Note: every value here is a machine-learned estimate of the named method's result; none was calculated or measured. Some random noise has been added.

As for Rh₂Si (Co2Si type) on Si(111) with P at a site normally held by Si at the interface (remark: an idealized interface), the energy of segregation (dopant at the optimal interface site minus dopant in the semiconductor) with ML-r²SCAN comes out at -0.61 eV.
Evaluating the binding energy of the complex (energy cost of separating the pair) for neutral defects for a platinum–selenium defect pair (Ptᵢ–Se_Ge) in Ge with ML-HSE06 gives 1.1 eV.
The ML-r²SCAN prediction for the interface segregation energy (referenced to the dopant inside the semiconductor, negative if the best interface site attracts it) of a single S interstitial in the interfacial region of a-TiO₂/Ge(100) (remark: an idealized interface; a learned potential made the glass) is -1.17 eV.
The ML-HSE06 binding energy (positive if they attract) (between neutral defects) for a substitutional O impurity at the As site complexed with a substitutional Co impurity at the Al site in zincblende AlAs (F-43m) is 0.7 eV.
The ML-r2SCAN+rVV10 result for the impurity-modified work of separation of W(110) bonded to NbC(110) (rock salt structure) with 8.2e14 F atoms per square centimetre in between (remark: this method has passed no lab check, and failed one on pairs that react) is 1.2 J/m^2.
Density functional theory with ML-r²SCAN puts the segregation energy for one In atom in place of a host Si atom sitting between the CaGe film and the Si(110) surface (remark: an idealized interface) at -1.25 eV.
The ML-r²SCAN prediction for the work of separation after relaxation of a film of Ru(0001) on MoO₂(100) (tugarinovite structure) with Ti at a coverage of 0.77 ML at the interface (remark: not checked against measurements) is 3.2 J/m^2.
Checked the ML-r²SCAN segregation energy (final minus initial energy as the dopant leaves the semiconductor interior for the best interface site) for P occupying one Si site at the boundary between SiGe(110) and a film of Hf₄CuSi₄ (remark: an idealized interface) and got -1.46 eV.
For the Zr_i defect at the junction of HfGe and Si(110) (remark: an idealized interface), we find the ML-r²SCAN dopant segregation energy (positive if the dopant prefers the semiconductor interior to every interface site) to be about -3.3 eV.
